Surrogate-model predictions

compound; method; remark; work of separation per unit area [J/m^2]
film of A-Nd₂O₃(01-11) on hexagonal WSe₂(0001); surrogate r²SCAN+rVV10; -; 0.36
film of α-B₆O(10-11) on tetragonal NaMgAs(001); surrogate r²SCAN+rVV10; -; 0.85
film of rhombohedral PtTe(0001) on cubic SrTl(100); surrogate r²SCAN+rVV10; -; 1.6
P42/mnm RuO2(100) on F-43m AgI(110); surrogate r²SCAN+rVV10; this method failed a lab check: work of separation; 0.62